Neural-network predictions for possibly hypothetical materials (not simulated directly):

Compound, Theory, Remark, Ideal work of separation (W_sep) [J m-2]
Pca21 HfO2(100) on F-43m CdSe(111)A, ML-r²SCAN+rVV10, this method failed a lab check, 0.67
Ti2GaN(0001) (P63/mmc)/Cu2MgSiS4(110) (Pmn21), ML-r²SCAN+rVV10, this method failed a lab check, 2.44
CsHgF3(110) (Pm-3m)/CaNb2O6(100) (Pbcn), ML-r²SCAN+rVV10, this method failed a lab check, 1.11
Ag2BaGeS4(100) (I-42m)/BiFeO3(11-20) (R3c), ML-r²SCAN+rVV10, this method failed a lab check, 1.06
Pm-3m KNiF3(100) on Fm-3m CoSi2(110), ML-r²SCAN+rVV10, this method failed a lab check, 1.02
Li(110) (Im-3m)/ZrO2(110) (Fm-3m), ML-r²SCAN+rVV10, this method failed a lab check, 1.61
MoO3(100) (Pnma)/CuCl(110) (F-43m), ML-r²SCAN+rVV10, this method failed a lab check, 0.32
R3m RbIO3(11-20) on Pn-3m Cu2O(111), ML-r²SCAN+rVV10, this method failed a lab check, 0.82
TaN(10-10) (P-6m2)/ScAl3C3(0001) (P63/mmc), ML-r²SCAN+rVV10, this method failed a lab check, 1.54
C2/c BiVO4(010) on P63mc ZnS(10-10) [4H polytype], ML-r²SCAN+rVV10, this method failed a lab check, 0.66
Lu(0001) (P63/mmc)/ThO2(111) (Fm-3m), ML-r²SCAN+rVV10, this method failed a lab check, 1.57
Pm-3n V3Sn(100) on C2/m Ni3Sn4(100), ML-r²SCAN+rVV10, this method failed a lab check, 3.60
PbTe(100) (Fm-3m)/MgSe(100) (Fm-3m), ML-r²SCAN+rVV10, this method failed a lab check, 0.42
Ga4GeO8(001) (C2/m)/BP(110) (F-43m), ML-r²SCAN+rVV10, this method failed a lab check, 1.89
InSe(0001) (R3m)/HfGe2(021) (Cmcm), ML-r²SCAN+rVV10, this method failed a lab check, 0.30
P42/mnm MgF2(100) on Pnma Ca2Sn(100), ML-r²SCAN+rVV10, this method failed a lab check, 0.64
Fm-3m LaBi(100) on Cmcm Ta3N5(001), ML-r²SCAN+rVV10, this method failed a lab check, 1.21
C2/m Sr2Ru3O10(100) on R-3m KDyS2(0001), ML-r²SCAN+rVV10, this method failed a lab check, 1.12
HfO2(001) (P42/nmc)/GaF3(01-12) (R-3c), ML-r²SCAN+rVV10, this method failed a lab check, 1.55
Ta2O5(100) (C2/c)/AlGaN2(100) (Pmc21) [wurtzite (11-20)], ML-r²SCAN+rVV10, this method failed a lab check, 2.98
Ag2BaSnSe4(010) (I222)/WS2(0001) (P63/mmc), ML-r²SCAN+rVV10, this method failed a lab check, 0.21
"SiO2(01-11) (P3221)/Hf3Al3C5(0001) (P63/mmc), lattice match 2", ML-r²SCAN+rVV10, this method failed a lab check, 2.77
LaB6(111) (Pm-3m)/AgInTe2(110) (I-42d), ML-r²SCAN+rVV10, this method failed a lab check, 0.60
TiGe2(010) (Fddd)/SmSF(001) (P4/nmm), ML-r²SCAN+rVV10, this method failed a lab check, 0.80